These calculated values have been blurred a little, so none is exact.

The Schottky barrier to the conduction band for a NiGa/SiGe(110) Schottky contact (remark: this method failed its lab check), according to approximate r2SCAN with HSE06 band edges, is about 0.54 eV.
Turning to P-3m1 Ti2O(01-11) on Pnnm RuAs2(010) (remark: this method failed a lab check: a barrier's change between two metals on one substrate), the approximate r2SCAN+rVV10 with HSE06 band edges Schottky barrier to the conduction band amounts to about 0.11 eV.
When a PtSi/Si(100) Schottky contact, with W segregation (remark: this method failed its lab check) is treated with approximate r2SCAN with HSE06 band edges, the Schottky barrier to the conduction band is -0.2 eV.
Applied to a CoAl/GaN(000-1) Schottky contact (remark: this method failed its lab check), approximate r2SCAN with HSE06 band edges gives the Schottky barrier to the conduction band as 0.57 eV.
Going by approximate r2SCAN with HSE06 band edges, the Schottky barrier to the conduction band for a GdSi$_{2}$/AlN(0001) Schottky contact (remark: this method failed its lab check; 4f levels left out) should be about 2.38 eV.
The approximate r2SCAN with HSE06 band edges number for the Schottky barrier to the conduction band of Zr on H-terminated diamond(001) (remark: this method failed its lab check) is about 4.18 eV.
For a-Sc$_{2}$O$_{3}$/1L-MoTe$_{2}$ (remark: a learned potential made the glass; this method failed its lab check), approximate r2SCAN with hybrid band edges gives the conduction band offset (barrier for electrons) as about 1.80 eV.
Note that the approximate r2SCAN+rVV10 with HSE06 band edges Schottky barrier to the conduction band for orthorhombic Ag$_{3}$Sn(001) deposited on tetragonal ZrSiO$_{4}$(110) (remark: this method failed a lab check: a barrier's change between two metals on one substrate) is 1.97 eV.
Applied to In(101) on top of TiO2-terminated BaTiO$_{3}$(001), approximate r2SCAN+rVV10 with HSE06 band edges gives the Schottky barrier to the conduction band as -0.29 eV.
At the approximate r2SCAN with HSE06 band edges level, the Schottky barrier to the conduction band for Ru2P on Si(111) (remark: this method failed its lab check) is about 0.48 eV.
In the approximate r2SCAN+rVV10 with HSE06 band edges description of Mo(110) on top of LiTaO$_{3}$(11−20), the Schottky barrier to the conduction band is 0.92 eV.
When Hf on InAlP2(001) (remark: this method failed a lab check: a barrier's change between two contacts on one III–V crystal; this method failed a lab check: a barrier's change between two nitrides or other such compounds on Si or Ge) is treated with approximate r2SCAN with HSE06 band edges, the Schottky barrier to the conduction band is about 1.04 eV.
Result for Pd(111) on top of LiTaO$_{3}$(10−10), approximate r2SCAN+rVV10 with HSE06 band edges level, Schottky barrier to the conduction band: about 1.8 eV.
The approximate r2SCAN+rVV10 with HSE06 band edges prediction for the Schottky barrier to the conduction band of cubic ScAl$_{3}$(100) deposited on tetragonal ZnP$_{2}$(001) (remark: this method failed a lab check: a barrier's change between two metals on one substrate) is 1.25 eV.
